Estimates for ideal, clean interfaces

V₃B₂(100)/Zr₂Si(211) junction
functional: surrogate r²SCAN+rVV10
ideal work of separation: 4.19 J/m^2